README: all listed values are machine-learned estimates of what the stated method would give and should not be cited as calculations or measurements. Some random noise has been added.

What does surrogate r2SCAN give for the best-site segregation energy (interface minus semiconductor interior) of Au at an interstitial site placed at the HfGe-on-Si(001) interface (remark: an idealized interface)? -3.06 eV.
In the case of a complex of an extra S atom between lattice sites and substitutional Ni at nearest-neighbour separation in silicon (remark: all defects neutral), the pairwise binding energy from surrogate HSE06 is about 1.7 eV.
This section concerns corundum-type Al2O3(11-20) coated with Cu(111), with S at 0.16 monolayer coverage at the boundary (remark: not checked against measurements), whose interfacial work of separation in surrogate r2SCAN is 0.3 J/m².
Note that the surrogate r2SCAN segregation energy (dopant energy at the best interface site minus that inside the semiconductor) for one Na atom in an interstitial position at the interface of Ge(001) with an overlayer of ZrSi2 (C49) (remark: an idealized interface) is -1.82 eV.
The predicted complex binding energy (sum of the two neutral formation energies minus that of the neutral pair) for the As_Si substitutional defect immediately neighbouring vanadium at an interstitial site in orthorhombic Si2N2O, using surrogate HSE06, is 3.48 eV.
Entry for the Bi(0001)/FeB-type TiSi(210) interface with 8.9 atoms/nm² of S (remark: this method has passed no lab check, and failed one on pairs that react): surrogate r2SCAN+rVV10 impurity-modified work of separation = about 0.50 J/m2.
Based on surrogate HSE06, the defect-pair binding energy (all species neutral, positive for attraction) for silicon containing one Sc atom in an interstitial position and Co on the Si sublattice as nearest neighbours is estimated at 2.05 eV.
[surrogate r2SCAN] The relaxed work of separation for Cr(110) in contact with X2 oxyorthosilicate-type Y2SiO5(001) across an interface containing 6.2 Mn atoms per square nanometre (remark: not checked against measurements) is 1.61 J/m2.
Based on surrogate r2SCAN, the work of separation for Sn(100) on MoO2(010) (tugarinovite structure) with an amount of Mn equivalent to 0.75 ML between them (remark: not checked against measurements) is estimated at about 1.0 J/m².
For a system consisting of a pair of adjacent defects in silicon comprising one Ta atom in place of a host Si atom and the Be_Si substitutional defect, the surrogate HSE06 neutral complex binding energy is 1.8 eV.
Result for a layer of CuAu(101) on a substrate of Ti-ended TiB2(0001) (aluminium diboride structure) with 12.6 C atoms per square nanometre sandwiched between them (remark: not checked against measurements), surrogate r2SCAN level, relaxed adhesion energy (work per area to split the interface, minimized over which surface keeps the impurity): about 1.8 J/m².
Checked the surrogate HSE06 stepwise interstitial binding energy for the Pt interstitial trapped by a dopant-vacancy complex of composition BV in silicon (remark: all defects neutral) and got 5.1 eV.
According to surrogate r2SCAN, the solute segregation energy (energy with the dopant at its preferred interface site less that with it in the semiconductor) for interstitial H at the buried interface of IrO2 (rutile type)-covered Ge(001) (remark: an idealized interface) equals -0.86 eV.
Surrogate HSE06 binding energy (energy released when two neutral defects form a neutral pair) for substitutional Mo on the Si site directly beside B at an interstitial site in Si (Fd-3m): 2.9 eV.
The surrogate HSE06 number for the pair dissociation energy (energy needed to split the neutral pair into isolated neutral defects) of a pair of adjacent defects in fluorite CeO2 comprising a vacancy on the Ce sublattice and a single Zn interstitial is 5.3 eV.
